Task: estimate the ML-r²SCAN+rVV10 result for the CuPd(110)/Li3PO4(110) interface (remark: this method failed a lab check).
Answer: work of separation 0.62 J/m²

Q: What does ML-r²SCAN+rVV10 give for the Tl(0001)/LiF(110) interface (remark: this method failed a lab check)?
A: The work of separation is 0.33 J/m².

Task: estimate the ML-r²SCAN+rVV10 result for K(110) on SiO2(101) (α-cristobalite structure) (remark: this method failed a lab check).
Answer: work of separation 0.22 J/m²

Q: What does ML-r²SCAN+rVV10 give for Tl(0001) on HfC(110) (rock salt structure) (remark: this method failed a lab check)?
A: The work of separation is 2.09 J/m².

Q: What does ML-r²SCAN+rVV10 give for the NiAl(110)/LaPO4(001) interface (remark: this method failed a lab check)?
A: The work of separation is 0.72 J/m².

Task: estimate the ML-r²SCAN+rVV10 result for the Cd(0001)/B-terminated MgB2(0001) interface (remark: this method failed a lab check).
Answer: work of separation 1.98 J/m²

Q: What does ML-r²SCAN+rVV10 give for the K(110)/SrSnO3(001) interface (remark: this method failed a lab check)?
A: The work of separation is 1.11 J/m².

Q: What does ML-r²SCAN+rVV10 give for the NiAl(110)/OsO2(110) interface (remark: this method failed a lab check)?
A: The work of separation is 2.54 J/m².

Task: estimate the ML-r²SCAN+rVV10 result for the Pd(001)/tungsten carbide-structured TaN(10−10) interface (remark: this method failed a lab check).
Answer: work of separation 2.65 J/m²

Q: What does ML-r²SCAN+rVV10 give for Sn(100) on ZrO2(−111) (baddeleyite structure) (remark: this method failed a lab check)?
A: The work of separation is 0.57 J/m².

Task: estimate the ML-r²SCAN+rVV10 result for the Mo(110)/Ta2O5(111) interface (remark: this method failed a lab check).
Answer: work of separation 1.87 J/m²

Q: What does ML-r²SCAN+rVV10 give for the Ir(111)/WSi-terminated W5Si3(110) interface (remark: this method failed a lab check)?
A: The work of separation is 5.49 J/m².